Rough figures, taken from calculations and perturbed at random

GaP (F-43m), Zr migration by the interstitial mechanism, zinc-blende, charge +1, unpaired electrons: 3 by approximate HSE06 (remark: If the spin changes on the way, to 1 unpaired electrons, the barrier in r2SCAN could be as low as 1.49 eV; If the spin changes on the way, to 1 unpaired electrons, the barrier in HSE06 could be as low as 1.59 eV) => energy barrier for diffusion (excluding formation) (in all three dimensions) 2.21 eV
TiSi2, As_Si + V_Si complex, C54 by approximate r2SCAN => migration barrier (along [3 -1 0]) 0.81 eV
hexagonal La2O3, interstitial N atoms, q = -3 by approximate r2SCAN => diffusion barrier (within the (0 0 1) plane) 1.49 eV
Ge, Mn interstitial carrying total charge +1, diamond-cubic, unpaired electrons: 4 by approximate r2SCAN (remark: At the lowest form or the saddle a carrier is only weakly bound, and spreads over much of the supercell) => migration energy (in all three dimensions) 0.22 eV
LaAlO3, diffusing As interstitials with charge -1, rhombohedral by approximate r2SCAN (remark: r2SCAN's barrier changed by -0.35 eV from the smaller supercell to the larger, so it may not be converged in the cell's size) => migration barrier (in all three dimensions) 1.13 eV
HfO2 (Pca21), Ag migration by the interstitial mechanism, polar orthorhombic, charge 0, unpaired electrons: 1 by approximate r2SCAN => migration barrier (along [0 0 1]) 1.22 eV
Si, 0 state of Cu interstitial, diamond-cubic, unpaired electrons: 1 by approximate r2SCAN (remark: At the lowest form or the saddle a carrier is only weakly bound, and spreads over much of the supercell) => activation energy for migration (in all three dimensions) 0.08 eV
Cu2O (Pn-3m), Ni interstitial, q = 0, cuprite by approximate HSE06 (remark: At the highest saddle the closed shell isn't the lowest electronic state) => activation energy for migration (in all three dimensions) 0.94 eV
ZnTe, Co atom at an interstitial site carrying total charge +1, zinc-blende, unpaired electrons: 2 by approximate HSE06 (remark: The search reached its limit of time before it had tried every likely hop, so a lower path is likelier than usual) => migration barrier (in all three dimensions) 0.44 eV
Y3Al5O12 (Ia-3d), boron migration by the interstitial mechanism, garnet, charge +3 by approximate r2SCAN => kinetic barrier to long-range diffusion (in all three dimensions) 1.34 eV
rutile GeO2, F substituting O and migrating via a O vacancy with charge +1 by approximate r2SCAN => migration energy (in all three dimensions) 3.95 eV
BAs (F-43m), interstitial Ru diffusion, zinc-blende, charge 0, unpaired electrons: 2 by approximate r2SCAN => hopping barrier for long-range diffusion (in all three dimensions) 2.53 eV
wurtzite ZnO, diffusing B interstitials in the +3 charge state by approximate r2SCAN => long-range migration barrier (within the (0 0 1) plane) 1.26 eV
fcc Ag, B on interstitial sites by approximate r2SCAN => migration barrier (in all three dimensions) 1.03 eV
ZnS (F-43m), migration of interstitial Be, zinc-blende, charge +2 by approximate r2SCAN => migration barrier (in all three dimensions) 0.81 eV
HfSiO4 (I41/amd), +2 state of Zr on interstitial sites, zircon-type by approximate HSE06 => migration barrier (along [0 0 1]) 0.09 eV
Sc2O3, diffusing H interstitials [-1], bixbyite by approximate r2SCAN => rate-limiting migration barrier (in all three dimensions) 1.32 eV
InGaZnO4 (P2/m), Li(i)^+1, ordered crystalline by approximate r2SCAN => kinetic barrier to long-range diffusion (along [0 1 0]) 0.08 eV
BeO (P63mc), F substituting O and migrating via a O vacancy with charge +1, wurtzite by approximate r2SCAN (remark: At the highest saddle the closed shell isn't the lowest electronic state) => diffusion barrier (within the (0 0 1) plane) 5.56 eV
WS2, Fe_int [+1], bulk 2H, unpaired electrons: 3 by approximate r2SCAN => rate-limiting migration barrier (within the (0 0 1) plane) 0.74 eV
rock-salt MgO, -1 state of the Sb interstitial by approximate HSE06 => long-range migration barrier (in all three dimensions) 0.61 eV
Pt (Fm-3m), He migration by the interstitial mechanism, fcc by approximate r2SCAN => hopping barrier for long-range diffusion (in all three dimensions) 0.05 eV
Al2O3 (C2/m), migration of interstitial tin, θ-phase, charge 0 by approximate HSE06 => activation energy for migration (along [0 1 0]) 0.47 eV
GaN (P63mc), interstitial Au atoms, q = +1, wurtzite by approximate r2SCAN => diffusion barrier (within the (0 0 1) plane) 0.89 eV